Within ML-r²SCAN, the scandium–magnesium anti-site defect pair in Mg6ScO8 [No. 225] (charge: 0) is found to have an energy to exchange two nearby atoms of 0.29 eV.